Formula	Symmetry	Case	Functional	Remark	Result
Ni2OS	I-42d	-	ML-r²SCAN	-	me* 1.4 m_e
Ca2YC2	R-3m	(0001) surface	ML-r²SCAN+rVV10	-	work function 3.5 eV
Ti0.9Mg0.1O1.9 glass	-	-	ML-r²SCAN+rVV10	a learned potential made the glass	dens. 3.9 g/cm3
Zr	P63/mmc	dilute Al solute	ML-r²SCAN	-	impurity solution energy relative to its pure element -0.8 eV